Machine-learning estimates for materials that may not exist:

Within ML-r2SCAN, Li2Cu2B12O21 [No. 15] is found to have a universal anisotropy index of 4.4.
Within ML-r2SCAN, CaSbAsO6 [No. 15] is found to have a universal anisotropy index of 1.10.
Within ML-r2SCAN, LaAuGeIn [No. 186] is found to have a universal anisotropy index of 0.271.
Within ML-r2SCAN, LuAlRh [P21/m] is found to have a universal anisotropy index of 1.81.
Zr2Mn5AlB2 [No. 127] was studied in ML-r2SCAN, where its universal anisotropy index equals 0.32.
Within ML-r2SCAN+rVV10, Hf2ZrP7Au7Se20 [No. 8] is found to have a universal anisotropy index of 3.0.
Within ML-r2SCAN, ordered ScPt2Si0.5Ge0.5 [No. 38] is found to have a universal anisotropy index of 0.55.
Zr9Ti2Al12Sn [No. 123] was studied in ML-r2SCAN, where its universal anisotropy index equals 0.75.
Within ML-r2SCAN, Ca2MnGa4Si3 [No. 12] is found to have a universal anisotropy index of 0.54.
Ba3AlZn6Ga2Sn3 [No. 44] was studied in ML-r2SCAN, where its universal anisotropy index equals 0.41.
Within ML-r2SCAN, Ba9CoGe5N5 [Pmmn] is found to have a universal anisotropy index of 0.270.
Ti6BiSe5 [F-43m] was studied in ML-r2SCAN, where its universal anisotropy index equals 0.62.